# Estimates from a network trained on simulations for known or invented materials (not first-principles results)

ML-r²SCAN run on a-ZrO2 with a HfSn overlayer (remark: a learned potential made the glass; this method failed a lab check) finished: effective work function = 3.74 eV
ML-r²SCAN run on largely disordered AlAu on amorphous ZrO2 with 4.5 O/nm² between them (remark: a learned potential made the glass; this method failed a lab check) finished: effective work function = 3.78 eV
ML-r²SCAN run on a-HfSiO4 with a crystalline Ir3Co overlayer (remark: a learned potential made the glass; this method failed a lab check) finished: effective work function = 5.27 eV
ML-r²SCAN run on a-Al2O3 with a largely disordered AlAu overlayer (remark: a learned potential made the glass; this method failed a lab check) finished: effective work function = 4.01 eV